Surrogate-model predictions

monoclinic HfO2 in P21/c, Si on O's site next to interstitial K / ML-predicted HSE06 (remark: shallow levels aren't counted) / position of the +3/+1 level above the VBM: 2.66 eV
diamond cubic Si in Fd-3m, nearest-neighbor pair of a Mn atom at an interstitial site and Pd on the Si site / surrogate HSE06 (remark: shallow levels aren't counted) / ε(0/-1) − E_V: 0.99 eV
monoclinic ZrO2, Al-on-Zr substitution and substitutional Si on the Zr site on neighbouring sites / ML-predicted HSE06 (remark: shallow levels aren't counted) / ε(0/-1) − E_V: 1.01 eV
wurtzite AlN in P63mc, Fe on Al's site next to interstitial N / estimated HSE06 (remark: shallow levels aren't counted) / -1/-2 thermodynamic level (from VBM): 4.07 eV
4H-SiC, complex of Ga substituting for Si and a N_i interstitial / ML-predicted HSE06 (remark: shallow levels aren't counted) / ε(+1/0) above the valence band maximum: 0.53 eV
zinc-blende BAs, nearest-neighbor pair of interstitial Cl and Fe substituting for B / ML-predicted HSE06 (remark: shallow levels aren't counted) / position of the 0/-1 level above the VBM: 1.34 eV
rock-salt MgO, complex of the Ga-on-Mg substitution and Se on the O sublattice at nearest-neighbour separation / ML-estimated HSE06 (remark: shallow levels aren't counted) / +1/-1 level, VBM-referenced: 5.56 eV
rutile TiO2 in P42/mnm, Ga on Ti's site next to I on O's site / ML-HSE06 (remark: shallow levels aren't counted) / E(+2/0) − E_VBM: 0.74 eV
β-Si3N4, Na_Si-Sn_Si pair / surrogate HSE06 (remark: shallow levels aren't counted) / +1/0 level relative to the VBM: 0.45 eV
wurtzite GaN in P63mc, Cd on Ga's site next to Cu on Ga's site / ML-HSE06 (remark: shallow levels aren't counted) / ε(-1/-2) above the valence band maximum: 1.17 eV
low quartz (SiO2), Y on the Si site beside C replacing an O atom / ML-estimated HSE06 (remark: shallow levels aren't counted) / energy of the 0/-1 transition above the valence band top: 4.68 eV
CuAu-I ordered InGaAs2, F on the As site next to substitutional La on the In sublattice, an ordered alloy / estimated HSE06 (remark: shallow levels aren't counted) / transition level above valence band (+2/+1): 0.4 eV
fluorite CaF2, one C atom in place of a host F atom immediately neighbouring Na occupying one Ca site / ML-HSE06 (remark: shallow levels aren't counted) / transition level above valence band (-2/-3): 7.28 eV
Hf0.5Zr0.5O2 in hafnia's polar orthorhombic form, with Hf and Zr in alternate (001) planes, Zn in place of one Zr atom beside Sc replacing a Hf atom / ML-predicted HSE06 (remark: shallow levels aren't counted) / thermodynamic charge transition level (+1/0) from the valence band: 0.59 eV
tetragonal SrTiO3, single N atom replacing O as a nearest neighbour of Sc on the Sr sublattice / ML-estimated HSE06 (remark: shallow levels aren't counted) / +8/+6 ionization level above the VBM: 0.53 eV
alpha-Al2O3 in R-3c, Ga on Al's site next to interstitial Li / ML-estimated HSE06 (remark: shallow levels aren't counted) / transition level for +1/-1 relative to the VBM: 6.64 eV
cubic Y2O3 in Ia-3, As on Y's site next to Ca on Y's site / surrogate HSE06 (remark: shallow levels aren't counted) / transition level above valence band (-1/-3): 4.44 eV
bixbyite In2O3, Ca on In's site next to Zn on In's site / estimated HSE06 (remark: shallow levels aren't counted) / location of ε(0/-1) above the valence band edge: 1.35 eV
cubic CdTe, nearest-neighbour pair of the V_Te defect and Sc at a site normally held by Cd / ML-HSE06 (remark: shallow levels aren't counted) / E(+3/+1) − E_VBM: 0.72 eV
β-Ga2O3, Cd on Ga's site next to Y on Ga's site / estimated HSE06 (remark: shallow levels aren't counted) / ε(+1/0) referenced to the valence band edge: 0.59 eV
quartz-type GeO2, Fe replacing a Ge atom paired with N on the O site / ML-HSE06 (remark: shallow levels aren't counted) / location of ε(+3/+2) above the valence band edge: 0.5 eV
2H-MoS2, nearest-neighbor pair of a Mn interstitial and Be replacing a Mo atom / ML-HSE06 (remark: shallow levels aren't counted) / +1/0 thermodynamic level (from VBM): 0.09 eV
SiGe, ordered as zinc blende (the real alloy is random), nearest-neighbor pair of the silicon vacancy and cadmium in place of one germanium atom / estimated HSE06 (remark: shallow levels aren't counted) / position of the -1/-2 level above the VBM: 0.72 eV
ZrSiO4 in I41/amd, Cu_Si-V_Zr complex / ML-estimated HSE06 (remark: shallow levels aren't counted) / ε(-1/-2) above the valence band maximum: 1.92 eV